# Machine-learning estimates for possibly hypothetical materials

ML-r2SCAN+U run on SnUO4 (space group #166) finished: electron mass (along c) = 9 m_e
ML-r2SCAN run on La3(TeO6)(InO3) (space group P63) finished: electron mass (along c) = 0.6 m_e
ML-r2SCAN run on Sc2Sn4GeTe4S5 (space group #62) finished: electron mass (along c) = 0.8 m_e
ML-r2SCAN+rVV10 run on K2HgSe2 (space group #55) finished: electron mass (along c) = 0.3 m_e
ML-r2SCAN+U run on Tb4Ga2Cu2BiSbO14 (space group P-1) finished: electron mass (along c) = 0.9 m_e
ML-r2SCAN run on ordered Na1.5Li0.5NpS3 (space group #64) finished: electron mass (along c) = 11 m_e
ML-r2SCAN+U+rVV10 run on Rb3Y2Pu4Br12Cl6 (space group #4) finished: electron mass (along c) = 19 m_e
ML-r2SCAN run on CuSr14CdO16 (space group #123) finished: electron mass (along c) = 9 m_e
ML-r2SCAN run on BaLaZnRuO6 (space group #82) finished: electron mass (along c) = 4 m_e
ML-r2SCAN+rVV10 run on MoO(SbF6)F3 (space group P3) finished: electron mass (along c) = 18 m_e
ML-r2SCAN run on Rb2LiIrH6 (space group #164) finished: electron mass (along c) = 0.9 m_e
ML-r2SCAN run on Ra3In2O5Br2 (space group I4/mmm) finished: electron mass (along c) = 0.5 m_e